Estimated by a model fitted to DFT

compound	theory	remark	work of separation [J/m²]
Cmcm ZrTe5(010) on Immm Sr2PdO3(001)	surrogate r²SCAN+rVV10	this method failed a lab check: work of separation	0.4
trigonal dititanium oxide (0001)/cubic silicon(111) stack	surrogate r²SCAN+rVV10	this method failed a lab check: work of separation	3.8
rhombohedral Bi2Te2S(0001)/rhombohedral RbNdS2(10-11) stack	surrogate r²SCAN+rVV10	-	0.2
hexagonal Ta5N6(0001)/orthorhombic iron carbide (010) stack	surrogate r²SCAN+rVV10	-	3.3
tetragonal Pd4Se(100)/hexagonal hafnium diboride (11-20) stack	surrogate r²SCAN+rVV10	-	4.5
Na(110) on Si-ended W5Si3(110) (W5Si3 structure)	surrogate r²SCAN+rVV10	this method has passed no lab check, and failed one on pairs that react	1.3
tetragonal iron platinum (100)/palmierite-type Ba3P2O8(0001) stack	surrogate r²SCAN+rVV10	this method failed a lab check: work of separation	0.3
R3m GeTe(11-20) on I-42m Cu2CdGeTe4(110)	surrogate r²SCAN+rVV10	-	0.7
orthorhombic perovskite-structured yttrium orthoaluminate (001)/cobalt aluminide (110) interface	surrogate r²SCAN+rVV10	this method failed a lab check: a work of adhesion's change between two substrates	1.5
hexagonal LaZn5(0001)/cubic ScPt3(111) stack	surrogate r²SCAN+rVV10	-	3.7
orthorhombic Fe3Al2Si4(010)/antifluorite magnesium silicide (110) stack	surrogate r²SCAN+rVV10	this method failed a lab check: work of separation	1.9
fcc aluminum(111)/monoclinic CuAl(10-1) stack	surrogate r²SCAN+rVV10	-	2.1